SrS₃ is described by an ML-estimated thermal conductivity κ of 1.90 W/(m K).
Correction: the ML-estimated band gap of C2/c ScTaO4 is 4.99 eV.
We note that NbAgSe₂S₇ has an ML-estimated energy gap of 1.3 electron volts.
As discussed, the ML-estimated formation enthalpy per atom of Cl4Pd is -0.44 eV/atom.